Approximate values: calculated results with some random noise added.

This section concerns Se replacing Ge or Si at the interface between Ge and the Si(111) substrate (1.95×10¹⁴ cm⁻²), whose segregation energy from bulk Ge in approximate hybrid DFT (HSE06) is -0.13 eV.
With the approximate DFT (r2SCAN) functional, the segregation energy at the most favourable site for chlorine in titanium at 800 K works out to -0.27 eV.
For C2/c Y2SiO5(10-1) on P63/mmc InGaO3(10-10), approximate r2SCAN+rVV10 with HSE06 band edges gives the valence band step from the substrate to the film as 0.09 eV.
For arsenic occupying the phosphorus site at the boundary between the In0.5Al0.5P layer and the underlying In0.5Ga0.5P(001) (1.55×10¹⁴ cm⁻²), we find the approximate DFT (r2SCAN) ΔE (substituting for P in In0.5Al0.5P atomic layer 2, relative to the main interface site) to be 0.07 eV.
Property: (+/−) charge transition level above the VBM; system: the (Ti_Hf–Va_Si) defect complex in zircon-type HfSiO4 (remark: the host may rearrange around Ti_Hf–v_Si(+1); a lower state of Ti_Hf–v_Si(+1) may be missing; Ti_Hf–v_Si can rearrange into a lower defect); approximate DFT (r2SCAN) value: about 1.64 eV.
We consider B in place of Al or Ga at the interface of Al0.25Ga0.75As on GaAs(001) (1.56×10¹⁴ per cm²), for which the approximate DFT (r2SCAN) dopant energy at the interface relative to that in bulk Al0.25Ga0.75As is about 0.01 eV.
In this work, the conduction band step from the first layer to the second layer for GaAs/Al0.5625Ga0.4375P0.6875Sb0.3125 on GaAs(001) at the approximate HSE06 with spin–orbit coupling level is about 0.02 eV.
Our approximate DFT (r2SCAN) estimate of the dopant energy at the interface relative to that in bulk Si0.5Ge0.5 for an interstitial Cl atom at the Si0.5Ge0.5-on-Si(001) interface (1.69×10¹⁴ cm⁻²) (remark: the alloy is an ordered stand-in) is 0.0 eV.
We consider the Si-doped Ir Σ27(115) grain boundary (interstitial site 1), for which the approximate r2SCAN (VASP, on a learned potential's structure, coarse mesh) E_seg per defect is -1.1 eV.
The complex binding energy (positive if bound) for neutral defects that approximate hybrid DFT (HSE06) assigns to P on C's site next to interstitial C in C (Fd-3m) (remark: P_C–C_i(0) is lower with its parts further apart) is about 3.8 eV.
System: Mg on Ga's site next to Se on As's site in zinc-blende GaAs (F-43m); functional: approximate hybrid DFT (HSE06); complex binding energy (positive if bound) for neutral defects: 2.3 eV.
Q: What is the approximate DFT (r2SCAN) partition energy in Al0.25Ga0.75As relative to GaAs for Zn in place of Al or Ga at the interface of Al0.25Ga0.75As on GaAs(001) (1.56×10¹⁴ per cm²)? A: about 0.13 eV.
Estimated valence band step from the top layer to the bottom layer for a HfS2/MoS2 heterobilayer (remark: this method failed a lab check: barrier for holes) (approximate r2SCAN+rVV10 with HSE06 band edges): about 0.76 eV.
System: the (O_i–O_i) defect complex in Ge; functional: approximate hybrid DFT (HSE06); complex binding energy (positive if bound) for E_F at the VBM: 0.0 eV.
For the complex binding energy (positive if bound) for Li_Be^{0} + Li_Be^{+} → (Li_Be-Li_Be)^{+} for the (Li_Be–Li_Be) defect complex in bromellite (BeO), the approximate hybrid DFT (HSE06) value is about 0.66 eV.
